Within ML-HSE06, AuCuTiO3 (space group No. 161) is found to have a clamped-ion dielectric permittivity ε(∞) of 7.60.
melt-quenched amorphous Hf0.39Zr0.36Si0.25OxNy (N/(N+O) = 0.21) was studied in ML-r2SCAN+rVV10 (remark: a learned potential made the glass), where its ΔE_form equals -3.05 eV per atom.
Within ML-r2SCAN, Mg8Pt2Ga3 (space group No. 65) is found to have a plasma energy of 4.80 eV.
Within ML-r2SCAN+rVV10, amorphous As17Ag18Se65 (remark: a learned potential made the glass) is found to have a ΔE_form of 0.01 eV per atom.
Within ML-r2SCAN+rVV10, La3BiO2 (space group No. 12) is found to have a predicted band-gap energy of 0.00 eV.
Within ML-r2SCAN+rVV10, C9H9BrN4O (space group No. 2) is found to have a predicted band-gap energy of 3.02 eV.
La6AuIn2 (space group No. 147) was studied in ML-r2SCAN, where its predicted band-gap energy equals 0.00 eV.
Zr3Co (space group No. 25) was studied in ML-r2SCAN, where its resistivity ρ at 300 K equals 120 μΩ-cm.
Within ML-r2SCAN, Zr2Ag on GaP(001) is found to have a γ_int of -1.23 J/m^2.
Within ML-r2SCAN+rVV10, Cmcm SrSn(010) on F-43m BeS(110) (remark: this method failed a lab check) is found to have an ideal work of separation of 0.46 J/m^2.
the Mg2CrRh5B2(100) surface (space group No. 127) was studied in ML-r2SCAN, where its workfunction equals 4.35 eV.
SiGe2O4(MoO4) (space group No. 1) was studied in ML-HSE06, where its predicted band-gap energy equals 2.23 eV.